Estimates for ideal, clean interfaces

We ran estimated r²SCAN+rVV10 on P213 CoSi(110) on I4/mcm CuAl2(211) and found that its interfacial work of separation is 2.63 J m-2.

We ran estimated r²SCAN+rVV10 on the Os(10-11)/GaGeTe(0001) interface (remark: this method failed a lab check: work of separation) and found that its interfacial work of separation is 1.19 J m-2.

When the Ti2GaC(10-10)/YAlO3(001) interface is calculated with estimated r²SCAN+rVV10 (remark: this method failed a lab check: work of separation), the interfacial work of separation is 1.54 J m-2.

We ran estimated r²SCAN+rVV10 on Bi(0001) on N-ended Ti3AlN(111) (antiperovskite structure) (remark: this method has passed no lab check, and failed one on pairs that react) and found that its interfacial work of separation is 0.7 J m-2.

We ran estimated r²SCAN+rVV10 on the In(001)/Bi(01-12) interface and found that its interfacial work of separation is 0.82 J m-2.

When the In(101)/KInTe2(100) interface is calculated with estimated r²SCAN+rVV10 (remark: this method failed a lab check: work of separation), the interfacial work of separation is 0.36 J m-2.

We ran estimated r²SCAN+rVV10 on P6/mmm SrPd5(10-10) on Pm-3m PdCu3(111) and found that its interfacial work of separation is 3.33 J m-2.

When the AlGaAs2(100) [zincblende (110)]/KAuO2(010) interface is calculated with estimated r²SCAN+rVV10, the interfacial work of separation is 0.23 J m-2.

We ran estimated r²SCAN+rVV10 on the YPd3(111)/Nb3Ge(110) interface and found that its interfacial work of separation is 3.44 J m-2.

We ran estimated r²SCAN+rVV10 on P-3m1 Nd2O3(01-11) on P42/nmc ZrO2(100) and found that its interfacial work of separation is 1.74 J m-2.

We ran estimated r²SCAN+rVV10 on the tetragonal YSi2(001)/c-BN(100) interface (remark: this method failed a lab check: work of separation) and found that its interfacial work of separation is 2.06 J m-2.

When the Co2MnGa(110)/ZnGa2O4(110) interface is calculated with estimated r²SCAN+rVV10 (remark: this method failed a lab check: work of separation), the interfacial work of separation is 1.96 J m-2.

We ran estimated r²SCAN+rVV10 on the AlInAs2(100) [zincblende (110)]/LaOCl(001) interface and found that its interfacial work of separation is 0.48 J m-2.

We ran estimated r²SCAN+rVV10 on the TiAl(110)/Al5C3N(0001) interface (remark: this method failed a lab check: work of separation) and found that its interfacial work of separation is 1.66 J m-2.

When the ZrGe(001)/Ac(100) interface is calculated with estimated r²SCAN+rVV10, the interfacial work of separation is 2.07 J m-2.

We ran estimated r²SCAN+rVV10 on the Y4C5(010)/hexagonal Co(10-11) interface and found that its interfacial work of separation is 3.27 J m-2.

When the CrO2(100)/Mo2N(001) interface is calculated with estimated r²SCAN+rVV10, the interfacial work of separation is 2.92 J m-2.

We ran estimated r²SCAN+rVV10 on the HfB2(11-20)/Pd2Ge(10-10) interface and found that its interfacial work of separation is 3.38 J m-2.

When the Cu2SnTe3(010)/CaO(100) interface is calculated with estimated r²SCAN+rVV10 (remark: this method failed a lab check: work of separation), the interfacial work of separation is 0.37 J m-2.

We ran estimated r²SCAN+rVV10 on P4/nmm ZrS(001) on P42/mnm CrO2(100) and found that its interfacial work of separation is 1.85 J m-2.

We ran estimated r²SCAN+rVV10 on the HgI2(001)/NaMgAs(001) interface and found that its interfacial work of separation is 0.4 J m-2.

When I-42d CuInSe2(101) on P2/c InNbO4(010) is calculated with estimated r²SCAN+rVV10, the interfacial work of separation is 0.7 J m-2.

When the Au(100)/cubic CdS(100) interface is calculated with estimated r²SCAN+rVV10 (remark: this method failed a lab check: work of separation), the interfacial work of separation is 1.11 J m-2.

When the NbGa3(112)/NbSb2(001) interface is calculated with estimated r²SCAN+rVV10, the interfacial work of separation is 2.88 J m-2.